Properties predicted by machine learning for possibly hypothetical materials (not first-principles results).

| crystal | space group | case | method | ionization potential (IP) [eV] |
|---|---|---|---|---|
| Ga3Al2P5 | C2 | (001) surface | ML-r2SCAN | 5.5 |
| BeInAlS4 | I-4 | (100) surface | ML-r2SCAN | 6.7 |
| KRhGeO4(001) | C2/m, #12 | - | ML-r2SCAN+rVV10 | 2.2 |
| CuCaO2(100) | C2/m, #12 | - | ML-r2SCAN+U | 4.6 |
| CdZnSeTe(01-11) | R3m, #160 | - | ML-r2SCAN | 5.6 |
| KLiCrO4(11-20) | P3m1, #156 | - | ML-r2SCAN | 7.1 |
| RbGd2CuS4(011) | Cmcm, #63 | - | ML-r2SCAN+rVV10 | 4.2 |
| SrCdS2(0001) | R-3m, #166 | - | ML-r2SCAN+rVV10 | 6.0 |
| Li3YV3BiO12(0001) | P-3m1, #164 | - | ML-r2SCAN | 6.6 |
| CaLa2MoO6(011) | P2_1/c, #14 | - | ML-r2SCAN | 2.3 |
| RbLiPbS2(021) | C2/m, #12 | - | ML-r2SCAN+rVV10 | 3.9 |
| magnesium orthostannate(012) | Pcca, #54 | - | ML-r2SCAN | 6.0 |